Values estimated by a neural network for materials that may not exist.

With ML-r2SCAN+rVV10, we obtain for Fm-3m TaC(100) on Fm-3m Cu(110), fit 2 (remark: this method failed a lab check) a W_sep of 2.33 J/m^2.
Calculations on P4/mmm PdHg(111) on Pm-3m Cu3Au(100) with ML-r2SCAN+rVV10 (remark: this method failed a lab check) yield a W_sep of 2.81 J/m^2.